{"compound": "Tl₂PdGe₃O₉", "space_group": "P6₃/m", "system": "neutral oxygen monovacancy, O-rich", "method": "ML-HSE06", "formation energy E_f [eV]": 2.6}
{"compound": "Ca₉In₃Ge₂N₆", "space_group": "C2/c", "system": "neutral nitrogen monovacancy, N-rich", "method": "ML-r²SCAN", "formation energy E_f [eV]": 1.3}
{"compound": "SbAu₂Hf₂", "space_group": "P2₁/m", "system": "neutral hafnium monovacancy, Hf-rich", "method": "ML-r2SCAN+rVV10", "formation energy E_f [eV]": 1.8}
{"compound": "CoRuSe₄", "space_group": "P2₁/c", "system": "neutral cobalt monovacancy, Co-rich", "method": "ML-r²SCAN", "formation energy E_f [eV]": 0.8}